ML-r2SCAN+rVV10 with HSE06 band edges gives cesium dichloroiodide (01-12) on top of ScAl<sub>3</sub>N<sub>4</sub> (010) [wurtzite (11-20)] a hole barrier from CsICl<sub>2</sub> into ScAl<sub>3</sub>N<sub>4</sub> of -0.09 eV.